Estimates, from a fitted model

# ML-estimated c lattice parameter [Å]; ML-estimated thermal conductivity [W/mK]; ML-estimated mean atomic volume [Å³]; ML-estimated bulk modulus B [GPa]
C6Er3Mn2 (#176) | 5.44 5.2 12.6 150
PtSbSm (#186) | 6.75 1.92 23 110
O8S2SrV2 (#110) | 9.91 1.91 13.5 41
Fe0.95Al1.05O3 (#167) | 13.33 11.2 9.5 210
Ca3MgO9Sb2 (#164) | 9.92 3.17 12.0 140
LaSe2Zn2 (#164) | 9.98 1.84 24 58
Fe2MnSn0.73Sb0.27 (#194) | 5.59 5.5 14.2 100
CsAsO3 (R-3) | 13.37 1.80 19.6 26
Ba3Nb2O9Pb (#176) | 12.41 1.22 15.8 100
BHo3O9S (#173) | 5.90 2.12 11.7 140
LiHgAs (P4/nmm) | 6.60 1.89 20 51
Sn0.24Ge0.76Sb2Te4 (#166) | 38.90 0.69 31 34
CuMnO8Rb2V2 (#164) | 7.28 1.72 15.5 54
H7ReZr3 (#194) | 7.27 13.8 9.3 130
Ta1.2Ti1.8AlC2 (#194) | 20.63 23.0 12.7 190
Cr7Te10 (R32) | 13.28 1.93 24 43